## KScTl8Te3S3 [I4/m]
ML-r2SCAN+rVV10 results
average lattice thermal conductivity κ$_L$ at 300 K without isotope scattering (Boltzmann transport equation, r2SCAN): 0.40 W/mK

## Zn14SiSe3S13 [P-43m]
ML-r2SCAN+rVV10 results
average lattice thermal conductivity κ$_L$ at 300 K without isotope scattering (Boltzmann transport equation, r2SCAN): 13.5 W/mK

## Ca$_3$Mg$_2$Cu$_2$P$_4$ [P-3m1, no. 164], at 300 K
ML-DFT (r2SCAN) results
lattice thermal conductivity κ$_{pure}$ of isotopically pure material: 5.0 W/mK

## Ti$_2$FeNiSb$_2$ [R3m, no. 160], temperature: 300
ML-DFT (r2SCAN) results
average lattice thermal conductivity κ$_L$ at 300 K without isotope scattering (Boltzmann transport equation, r2SCAN): 18.0 W/mK

## Ca$_4$Mg$_8$NiBi$_7$ [P-3m1, no. 164]
ML-r2SCAN+rVV10 results
average lattice thermal conductivity κ$_L$ at 300 K without isotope scattering (Boltzmann transport equation, r2SCAN): 2.03 W/mK

## LaAlSi$_2$S$_6$ [P-3, no. 147]
ML-DFT (r2SCAN) results
average lattice thermal conductivity κ$_L$ at 300 K without isotope scattering (Boltzmann transport equation, r2SCAN): 2.60 W/mK

## Li$_3$PuSc$_2$BS$_7$ [Pmm2, no. 25]
ML-r2SCAN+rVV10 results
average lattice thermal conductivity κ$_L$ at 300 K without isotope scattering (Boltzmann transport equation, r2SCAN): 3.3 W/mK

## Cs$_6$Tl$_6$Mo$_5$F$_{27}$ [C2/c, no. 15], at 300 K
ML-r2SCAN+U results
lattice thermal conductivity κ$_{pure}$ of isotopically pure material: 0.42 W/mK